Approximate values: calculated results with some random noise added.

Going by approximate r2SCAN (Ansatz, on VASP's structure, k points: 4), the energy of segregation from the bulk for substitutional Ga on Si site 1 (2 Ti and 4 Si neighbors) in the film of the amorphous Ti<sub>0.50</sub>Si<sub>0.50</sub>/Si contact (sample 6) should be about -0.53 eV.
Entry for silicon contacted by amorphous Ti<sub>0.50</sub>Si<sub>0.50</sub> (sample 19) with Se in place of Si at site 1 of plane 2 (4 neighboring Si atoms): approximate HSE06 + SOC energy of segregation from the bulk = about -2.28 eV.
The energy of segregation from the bulk obtained with approximate r2SCAN (VASP, unrelaxed) for gallium replacing silicon at site 1 (surrounded by 1 Ge and 3 Si) in atomic layer 3 of sample 3 of an amorphous Ti<sub>0.33</sub>(Si,Ge)0.67 contact on Si<sub>0.5</sub>Ge<sub>0.5</sub> is about 0.4 eV.
For the energy of segregation from the bulk for silicon contacted by amorphous Ti<sub>0.50</sub>Si<sub>0.50</sub> (sample 22) with Ga in place of Si at site 2 of plane 3 (4 neighboring Si atoms), the approximate HSE06 + SOC value is about -0.6 eV.
Applied to silicon contacted by amorphous Ti<sub>0.50</sub>Si<sub>0.50</sub> (sample 14) with Sn in place of Si at site 4 of plane 3 (4 neighboring Si atoms), approximate HSE06 + SOC gives the energy of segregation from the bulk as about -0.15 eV.
If approximate HSE06 + SOC is used for Sn for Si in plane 2 (site 1, with 4 Si as neighbours) at a contact of amorphous Mo0.33Si0.67 on Si, sample 3, the resulting energy of segregation from the bulk is about -0.15 eV.
With exchange and correlation described by approximate HSE06 + SOC, the energy of segregation from the bulk for Al substituting for Si in plane 4 (site 3, 4 Si neighbors) at the a-Ti<sub>0.50</sub>Si<sub>0.50</sub>/Si interface, wide sample 3 is about -1.12 eV.
The approximate r2SCAN (VASP, unrelaxed) prediction for the energy of segregation from the bulk of B for Si in plane 4 (site 1, with 4 Si as neighbours) at a contact of amorphous Ti0.50Si0.50 on Si, sample 1 is -0.5 eV.
System: phosphorus replacing silicon at site 1 (surrounded by 1 Ge and 3 Si) in atomic layer 3 of sample 2 of an amorphous Ti<sub>0.62</sub>(Si,Ge)0.38 contact on Si<sub>0.5</sub>Ge<sub>0.5</sub>; functional: approximate r2SCAN (VASP, unrelaxed, k points: 4); energy of segregation from the bulk: -0.4 eV.
With approximate r2SCAN (Ansatz, unrelaxed), the energy of segregation from the bulk for substitutional B on Si site 2 (4 Ti and 4 Si neighbors) in the film of the amorphous Ti<sub>0.50</sub>Si<sub>0.50</sub>/Si contact (sample 3) is about -0.77 eV.
Based on approximate r2SCAN (Ansatz, unrelaxed, spin orbit: False), the energy of segregation from the bulk for substitutional B on Si site 1 (3 Hf and 3 Si neighbors) in the film of the amorphous Hf<sub>0.50</sub>Si<sub>0.50</sub>/Si contact (sample 4) is estimated at about -0.67 eV.
At the approximate r2SCAN (VASP, relaxed) level, the energy of segregation from the bulk for Si-site B at the junction of amorphous Ti<sub>0.50</sub>Si<sub>0.50</sub> with Si (sample no. 16, layer 2, site no. 2, local environment: 1 Ti, 3 Si) is -0.2 eV.
